{"formula": "cesium zinc indium telluride (CsZnInTe3)", "sg": "P-1, triclinic", "case": "(011) slab", "xc": "ML-r2SCAN+rVV10", "valence band maximum below the vacuum level [eV]": 4.78}
{"formula": "Cr2IrC", "sg": "R3m", "xc": "ML-r2SCAN", "predicted Eg [eV]": 0.00}
{"formula": "Pd3Cu2", "sg": "I4/mmm", "xc": "ML-r2SCAN", "shear modulus of elasticity [GPa]": 52}
{"formula": "Pnma BaCO3 (100) covered by I4/mmm Y2BiO2 (001)", "xc": "ML-r2SCAN+rVV10", "remark": "this method failed a lab check", "interfacial work of separation [J m-2]": 1.04}
{"formula": "amorphous Mg0.36Ta0.31Hf0.26Zr0.07O1.795", "xc": "ML-r2SCAN", "remark": "a learned potential made the glass", "εs": 17.2}
{"formula": "S5SbSi", "sg": "Pnma, orthorhombic", "case": "(101) slab, from the bulk band edges", "xc": "ML-HSE06", "valence band maximum below the vacuum level [eV]": 6.27}
{"formula": "zinc cadmium mercury selenide (Zn3CdHg2Se6)", "sg": "P3m1, trigonal", "xc": "ML-r2SCAN+rVV10", "electron effective mass m* [m₀]": 0.074}
{"formula": "CdMn3Te4", "sg": "P-43m", "case": "Te on Mn's site, in the growth that favours it most", "xc": "ML-r2SCAN+rVV10 with HSE06 band edges", "remark": "further charges may be stable", "defect formation energy E^f for a mid-gap Fermi level [eV]": 1.68}
{"formula": "MoNbPS2", "sg": "Pnma, orthorhombic", "case": "(100) slab", "xc": "an ML model of the study of adsorption in HSE06+D4 (starting from r2SCAN's structures)", "S* adsorption energy ΔE_ads (hybrid DFT, HSE06+D4) [eV]": 0.79}
{"formula": "C10H7N3O5Zn", "sg": "Cc, monoclinic", "xc": "ML-r2SCAN+rVV10", "electron effective mass m* [m₀]": 8.5}
{"formula": "interface of KTaxNb1−xO3 (x = 0.75) with PbHfxTi1−xO3 (x = 0.25) on KNbO3(001)", "xc": "an ML model of a dielectric-dependent hybrid+SOC", "remark": "this method failed a lab check", "conduction band discontinuity ΔEc (positive if higher in PbHf0.25Ti0.75O3) [eV]": 0.04}
{"formula": "intermetallic Sc3PtAg2", "sg": "P4/mmm, tetragonal", "xc": "ML-r2SCAN, quasi-harmonic to first order", "average linear CTE at 300 K (r2SCAN) [ppm/K]": 12.9}
{"formula": "MnBi (manganese bismuthide)", "sg": "Pnma, orthorhombic", "case": "Bi and Mn on each other's sites, charge: 0", "xc": "ML-r2SCAN", "antisite pair formation energy (nearby sites) [eV]": 2.09}
{"formula": "amorphous La0.37Ta0.25Si0.2Al0.18O1.85", "xc": "ML-r2SCAN", "remark": "a learned potential made the glass", "predicted bandgap with tail states [eV]": 4.20}
{"formula": "O5Si2Ti", "sg": "P-1, triclinic", "case": "(-411) slab, from the bulk band edges", "xc": "ML-r2SCAN", "valence band maximum below the vacuum level [eV]": 4.59}
{"formula": "amorphous B22Co68Ta10", "xc": "ML-r2SCAN", "remark": "a learned potential made the glass", "dens. [g/cc]": 9.82}